Machine-learning estimates, not calculations

estimated r2SCAN+rVV10 predicts that the hexagonal Ru$_7$B$_3$ (10$\bar{1}$0)/tetragonal WSi$_2$ (001) interface has a work of separation W$_{sep}$ of 4.64 J m-2.
estimated r2SCAN+rVV10 gives the body-centered cubic Nb (110)/orthorhombic KCuO$_2$ (010) interface (remark: this method failed a lab check: work of separation) a work of separation W$_{sep}$ of 0.3 J m-2.
estimated r2SCAN+rVV10 predicts that the tetragonal Pd$_4$S (001)/hexagonal YSi$_2$ (10$\bar{1}$1) interface has a work of separation W$_{sep}$ of 3.74 J m-2.
estimated r2SCAN+rVV10 gives the 4H SiC (11$\bar{2}$0)/cubic BaSe (100) interface a work of separation W$_{sep}$ of 0.77 J m-2.
estimated r2SCAN+rVV10 gives the tetragonal TaO$_2$ (110)/γ-Ni (111) interface a work of separation W$_{sep}$ of 1.96 J m-2.
estimated r2SCAN+rVV10 gives the hexagonal Pt$_2$Ge (10$\bar{1}$0)/hexagonal CdS (11$\bar{2}$0) interface (remark: this method failed a lab check: work of separation) a work of separation W$_{sep}$ of 1.2 J m-2.
estimated r2SCAN+rVV10 gives the Cu3Au-type VIr$_3$ (111)/α-Tl (0001) interface a work of separation W$_{sep}$ of 2.28 J m-2.
estimated r2SCAN+rVV10 predicts that the hexagonal Zr$_5$Ge$_3$ (10$\bar{1}$0)/tetragonal ZnSnAs$_2$ (110) interface (remark: this method failed a lab check: work of separation) has a work of separation W$_{sep}$ of 2.54 J m-2.
estimated r2SCAN+rVV10 predicts that Pm-3m HfIr3(111) on P63/mmc Co(0001) has a work of separation W$_{sep}$ of 4.5 J m-2.
estimated r2SCAN+rVV10 gives the tetragonal Nb$_4$O$_5$ (201)/trigonal TiTe$_2$ (0001) interface a work of separation W$_{sep}$ of 0.79 J m-2.
estimated r2SCAN+rVV10 gives Fd-3m YPt2(110) on I4/mmm Y2BiO2(101) a work of separation W$_{sep}$ of 1.86 J m-2.
estimated r2SCAN+rVV10 gives the orthorhombic LaRh (010)/cubic Co$_2$MnGa (110) interface a work of separation W$_{sep}$ of 2.64 J m-2.
estimated r2SCAN+rVV10 gives the hexagonal HfB$_2$ (10$\bar{1}$1)/orthorhombic SrSn (111) interface a work of separation W$_{sep}$ of 1.73 J m-2.
estimated r2SCAN+rVV10 predicts that the orthorhombic YAlO$_3$ (001)/cubic CeO$_2$ (110) interface has a work of separation W$_{sep}$ of 1.75 J m-2.
estimated r2SCAN+rVV10 predicts that the trigonal HfTe$_2$ (0001)/orthorhombic Mo$_2$C (101) interface has a work of separation W$_{sep}$ of 1.64 J m-2.
estimated r2SCAN+rVV10 predicts that the MAX-phase V$_2$GaC (0001)/rhombohedral NaLuS$_2$ (0001) interface (remark: this method failed a lab check: work of separation) has a work of separation W$_{sep}$ of 0.61 J m-2.
estimated r2SCAN+rVV10 predicts that the hexagonal YSi$_2$ (10$\bar{1}$0)/hexagonal TaB$_2$ (10$\bar{1}$1) interface has a work of separation W$_{sep}$ of 2.15 J m-2.
estimated r2SCAN+rVV10 predicts that the cementite-type Cr$_3$C (001)/orthorhombic Sr$_2$Sn (101) interface (remark: this method failed a lab check: work of separation) has a work of separation W$_{sep}$ of 2.56 J m-2.
estimated r2SCAN+rVV10 predicts that Im-3m Nb(110) on I4/mmm Ba4As2O(110) (remark: this method failed a lab check: work of separation) has a work of separation W$_{sep}$ of 1.05 J m-2.
estimated r2SCAN+rVV10 predicts that the cubic BaNbO$_3$ (111)/hexagonal WS$_2$ (0001) interface (remark: this method failed a lab check: work of separation) has a work of separation W$_{sep}$ of 1.41 J m-2.
estimated r2SCAN+rVV10 gives Fm-3m Co(110) on P63/mmc Ti2InN(0001) a work of separation W$_{sep}$ of 4.75 J m-2.
estimated r2SCAN+rVV10 predicts that the pyrochlore Bi$_2$Ir$_2$O$_7$ (100)/β-Ta$_2$N (10$\bar{1}$0) interface has a work of separation W$_{sep}$ of 5.05 J m-2.
estimated r2SCAN+rVV10 gives the cubic ScPt$_3$ (100)/orthorhombic BiTi$_8$O$_7$ (010) interface a work of separation W$_{sep}$ of 3.19 J m-2.
estimated r2SCAN+rVV10 gives a Zr (0001)/TiSi$_2$ (111) (C49 type) stack (remark: this method has passed no lab check, and failed one on pairs that react) a work of separation W$_{sep}$ of 3.9 J m-2.